Machine-learning estimates, not calculations

P4/mmm FePt(001)/P42/mnm MoO2(001) stack | estimated r²SCAN+rVV10 | work of separation (WoS) 2.59 J/m²
I41md TaAs(001) on Pm-3m YPd3(100) | estimated r²SCAN+rVV10 | work of separation (WoS) 4.36 J/m²
P2/c ScTaO4(110)/F-43m LiAlSi(110) stack | estimated r²SCAN+rVV10 | work of separation (WoS) 0.93 J/m²
R-3c NdAlO3(11-20)/Pna21 LiB3O5(100) stack | estimated r²SCAN+rVV10 | work of separation (WoS) 1.65 J/m²